These calculated values have been blurred a little, so none is exact.

For the binding energy (positive if they attract) (between neutral defects) for tellurium on the arsenic site neighboring tin on the gallium site (TeAs–SnGa) in gallium arsenide, the approximate HSE06 hybrid DFT value is 0.2 eV.
The binding energy (positive if they attract) (Al_Ga(0) + Ca_Ga(0) → Al_Ga–Ca_Ga(0)) for Al on Ga's site next to Ca on Ga's site in wurtzite GaN (P63mc), according to approximate r2SCAN meta-GGA, is about 0.16 eV.
With exchange and correlation described by approximate r2SCAN meta-GGA, the activation energy of diffusion for diffusion of the Si<sub>Nb</sub>-Vac<sub>Nb</sub> complex in niobium is 3.54 eV.
Going by approximate r²SCAN+rVV10, the unrelaxed work of separation for monolayer GaS on Sn(100) should be about 0.34 J/m².
At the approximate PBE0 level, the binding energy (positive if they attract) (N_O(-1) + v_O(0) → N_O–v_O(-1)) for an oxygen vacancy defect neighboring nitrogen on the oxygen site (VO–NO) in argutite (germanium dioxide) is about 0.5 eV.
Question: For a Σ5(310) CSL boundary in Mo decorated with O at interstice no. 1, what is the segregation energy per defect in approximate LDA (VASP, on a learned potential's structure)? Answer: about -1.54 eV.
Turning to a vertical GaS/GeSe heterostructure of monolayers, the approximate r²SCAN+rVV10 with HSE06 band edges electron barrier from the lower sheet into the upper amounts to about -0.2 eV.
The approximate HSE06 hybrid DFT top of the highest hop in which the guest moves for diffusion of the S<sub>O</sub>-Vac<sub>O</sub> complex in tin dioxide (P4<sub>2</sub>/mnm, rutile, +2 charge state) is 2.2 eV.
For silicon on the indium site neighboring magnesium on the indium site (SiIn–MgIn) in bixbyite indium oxide, the binding energy (positive if they attract) (Mg_In(0) + Si_In(+1) → Mg_In–Si_In(+1)) at the approximate PBE0 level of theory is about 0.83 eV.
Modelling Co Σ5(100) twist GB + F_i (site 3) + N_Co (loose site) + B_Co (tight site) with approximate r2SCAN meta-GGA, one finds that the segregation energy per defect is -1.22 eV.
With exchange and correlation described by approximate HSE06 hybrid DFT, the metastable transition level below conduction band (-1/-2) for an oxygen vacancy defect neighboring carbon on the oxygen site (VO–CO) in monoclinic gallium oxide is about 0.0 eV.
The approximate r2SCAN meta-GGA value of the unrelaxed work of separation for crystalline NiRu on amorphous Al2O3 with 2 O/nm² between them (remark: a learned potential made the glass) is about 1.51 J/m².
For fluorine on the oxygen site neighboring carbon on the aluminum site (FO–CAl) in α-alumina (R-3c) (remark: C_Al–F_O can rearrange into a lower defect), the binding energy (positive if they attract) (Fermi level at the valence band's top) at the approximate HSE06 hybrid DFT level of theory is 0.0 eV.
For reference, the approximate r²SCAN with HSE06 band edges electron barrier for the Hf<sub>2</sub>Ga/AlGaSb<sub>2</sub>(110) metal-semiconductor junction (remark: this method failed its lab check) is 0.5 eV.
Within the approximate r2SCAN meta-GGA approximation, the top of the highest hop in which the guest moves for diffusion of the F<sub>N</sub>-Vac<sub>N</sub> complex in titanium nitride takes the value 1.4 eV.
For reference, the approximate HSE06 hybrid DFT transition level above valence band (+4/+2) for magnesium on the zirconium site neighboring carbon on the oxygen site (MgZr–CO) in baddeleyite (zirconia) is about 2.8 eV.
The approximate r²SCAN+rVV10 with HSE06 band edges prediction for the hole barrier of ML Bi<sub>2</sub>Se<sub>3</sub> supported on ZrSiSe (remark: this method failed a lab check: a barrier's change between two contacts, against spectra) is 1.58 eV.
The transition level above valence band (+1/0) for nitrogen on the oxygen site (NO) in theta-alumina, according to approximate HSE06 hybrid DFT, is about 1.3 eV.
